Machine-learning estimates, not calculations

When a complex of a Sn atom occupying a Si site and interstitial Si in 4H-SiC is calculated with surrogate HSE06, the binding energy (positive if they attract) (Sn_Si(0) + Si_i(0) → Sn_Si–Si_i(0)) is -0.09 eV.

When the N_i defect and a single Zn atom replacing Si side by side in diamond cubic Si in Fd-3m is calculated with ML-HSE06 (remark: shallow levels aren't counted), the ε(+1/0) referenced to the valence band edge is 0.28 eV.

We ran ML-predicted HSE06 on the nearest-neighbour configuration of the Sr_Al substitutional defect and the Cu_i defect in α-Al2O3 (remark: shallow levels aren't counted) and found that its +2/+1 charge-state transition energy above the VBM is 1.16 eV.

We ran surrogate HSE06 on As atom at an interstitial site, q = +1 in AlN in P63mc (wurtzite) and found that its kinetic barrier to long-range diffusion is 1.26 eV.

When one Te atom in place of a host S atom immediately neighbouring Mg substituting for Mo in bulk 2H-MoS2 is calculated with surrogate HSE06, the E_B (neutral) is 0.87 eV.

When the Pt interstitial in the 0 charge state in ZrO2 (tetragonal) is calculated with estimated r2SCAN, the migration barrier is 1.51 eV.

When interstitial Cu next to interstitial Li in monoclinic HfO2 is calculated with ML-estimated HSE06, the binding energy (positive if they attract) (Cu_i(-1) + Li_i(+1) → Cu_i–Li_i(0)) is 0.67 eV.

When Sb interstitial [+3] in diamond is calculated with surrogate r2SCAN, the hopping barrier for long-range diffusion is 5.69 eV.

When a Ni interstitial beside a N atom occupying an O site in β-Ga2O3 is calculated with estimated HSE06, the charge-neutral pair binding energy is 1.68 eV.

We ran ML-estimated HSE06 on one In atom in place of a host Ge atom paired with the I-on-O substitution at nearest-neighbour distance in quartz-type GeO2 and found that its binding energy when E_F lies at mid-gap is 1.37 eV.

We ran estimated HSE06 on Nb at a site normally held by Zn next to interstitial H in wurtzite ZnO (remark: shallow levels aren't counted) and found that its ε(+4/+3) above the valence band maximum is 1.22 eV.

We ran ML-estimated HSE06 on N on S's site next to Zr on Zn's site in zinc-blende ZnS and found that its pair binding energy at total charge +1 is 1.46 eV.

We ran ML-HSE06 on migration of interstitial F in Sc2O3 in Ia-3 (bixbyite, charge -1) and found that its activation energy for migration is 1.54 eV.

When Cl_O–V_O pair in charge state -1 in BeO in P63mc (wurtzite) is calculated with surrogate HSE06, the activation energy for migration is 5.6 eV.

When one As atom in place of a host B atom immediately neighbouring O at a site normally held by N in bulk hexagonal BN is calculated with estimated HSE06, the Fermi-level-dependent binding energy at the conduction band's bottom is 4.04 eV.

We ran surrogate HSE06 on Ar_i [0] in bixbyite Y2O3 and found that its migration barrier is 1.35 eV.

We ran estimated r2SCAN on Ba migration by the interstitial mechanism in SiO2 in P3221 (α-quartz, charge +2) and found that its migration enthalpy is 0.41 eV.

When substitutional Ga on the Zn site directly beside the Zr_Ga substitutional defect in InGaZnO4 in P2/m (an ordered alloy) is calculated with ML-predicted HSE06, the Fermi-level-dependent binding energy at the valence band's top is -0.28 eV.

We ran surrogate HSE06 on the nearest-neighbour configuration of a single Fe atom replacing Zr and one Be atom in an interstitial position in HfZrO4 in Pc (an ordered alloy) (remark: shallow levels aren't counted) and found that its transition level for 0/-2 relative to the VBM is 4.77 eV.

We ran ML-predicted HSE06 on Au_int [-1] in zinc-blende AlAs and found that its hopping barrier for long-range diffusion is 0.75 eV.

When B at a La site next to Hf on the La site in hexagonal La2O3 is calculated with ML-HSE06 (remark: shallow levels aren't counted), the location of ε(+3/+2) above the valence band edge is 0.48 eV.

When the nearest-neighbour configuration of a single S atom replacing N and the V_Si defect in β-Si3N4 in P63/m is calculated with ML-HSE06, the binding energy (positive if they attract) (S_N(+1) + v_Si(0) + h⁺ → S_N–v_Si(+2)) is 3.64 eV.

When F replacing an O atom paired with substitutional Zn on the Si sublattice in orthorhombic Si2N2O is calculated with ML-predicted HSE06 (remark: shallow levels aren't counted), the transition level for -1/-3 relative to the VBM is 5.75 eV.

We ran estimated HSE06 on chlorine at an arsenic site next to phosphorus in place of one arsenic atom in CuAu-I ordered InGaAs2 in P-4m2 (an ordered alloy) and found that its binding energy (positive if they attract) (Cl_As(+2) + P_As(0) → Cl_As–P_As(+2)) is 0.03 eV.

We ran ML-predicted HSE06 on substitutional P on the Mg sublattice next to a Li atom at an interstitial site in B1 MgO and found that its binding energy associated with P_Mg(-1) + Li_i(+1) → P_Mg–Li_i(0) is 1.2 eV.

We ran estimated HSE06 on the I_P-V_In complex in zinc-blende InP in F-43m (remark: shallow levels aren't counted) and found that its transition level above valence band (0/-1) is 0.42 eV.

We ran ML-HSE06 on diffusing Au interstitials [-1] in anatase TiO2 and found that its migration barrier is 1.07 eV.